Neural-network predictions for real and hypothetical materials (not simulated directly):

CsRbCaSeSO6 [C2]
functional: ML-G0W0 with spin-orbit coupling
estimated bandgap energy: 7.5 eV